crystal  space group  system  functional  remark  result
PbFCl-type NdSeF  -  (100) face, from the bulk band edges  ML-r2SCAN meta-GGA  4f levels left out  ionization energy 5.32 eV
melt-quenched amorphous 47HfO2–29GeO2–24ZrO2 (mol%)  -  -  ML-r2SCAN with HSE06's shift  a learned potential made the glass; this method failed a lab check  estimated Tauc gap 5.27 eV
VMo12Si23  P1  vanadium vacancy hopping, path: the easiest  ML-r2SCAN on a learned potential's paths  -  migration barrier 3.25 eV
Li2ZnTiSe4  I-42m  -  ML-HSE06 hybrid DFT  -  estimated band gap 2.32 eV
SnS monolayer/Mg(0001)  -  -  ML-r2SCAN+rVV10 with HSE06 band edges  this method failed a lab check  electron barrier 0.65 eV
trigonal Sb2Te(0001) on cubic BaO(100)  -  -  ML-r2SCAN+rVV10  this method failed a lab check  work of separation 0.35 J/m²
ZrAuIn2  P6/mmm  -  ML-r2SCAN meta-GGA  -  energy of formation -0.36 eV/atom
Ti5Ge3/CdSe(10-10) stack  -  -  ML-r2SCAN meta-GGA  -  interface energy 0.14 J/m²
Tl2H4NiO6  C2/c  -  ML-r2SCAN+rVV10  -  mean electron mass 0.32 m_e
In0.125Al0.125Ga0.75As/Zn0.375Mg0.625Se on In0.8125Ga0.1875P(110)  -  -  ML-HSE06 with spin–orbit coupling  this method failed a lab check  electron barrier from the first layer into the second 0.48 eV
K3SbO  P1  (111) face  ML-r2SCAN meta-GGA  -  surface energy 0.22 J/m2
β-In0.25Ga1.75O3/β-Al0.75Ga1.25O3 heterojunction (substrate: β-Al1.25In0.25Ga0.5O3(001))  -  -  an ML model of a dielectric-dependent hybrid with spin–orbit coupling  this method failed a lab check  electron barrier from the first layer into the second 0.87 eV
TiTaAl2  Im-3m  -  ML-r2SCAN meta-GGA  -  estimated band gap 0.00 eV
C24H38Si2  P-1  In(C)  ML-r2SCAN with HSE06 band edges  further charges may be stable  transition level above valence band (+1/0) 1.47 eV
AgAlSnSe4  Imma  -  ML-r2SCAN meta-GGA  -  hole mass 0.64 m_e
melt-quenched amorphous 52.7Nb2O5–47.3ZrO2 (mol%)  -  -  ML-r2SCAN meta-GGA  a learned potential made the glass  static dielectric constant 23.1